# ML estimates for possibly hypothetical materials

VSb2 on InP(110) was studied in ML-r2SCAN with HSE06 band edges (remark: this method failed a lab check), where its n-type barrier height equals 0.4 eV.

Within ML-r2SCAN with HSE06 band edges, the ZrCu5/c-BN(110) metal-semiconductor junction (remark: this method failed a lab check) is found to have an n-type barrier height of 2.9 eV.